Calculated results with some random noise added

Q: What does approximate HSE06 give for Ti on Hf's site next to Zr on Hf's site in monoclinic HfO2 in P21/c?
A: The trap level E<sub>t</sub> − E<sub>v</sub> (+1/0) is 0.28 eV.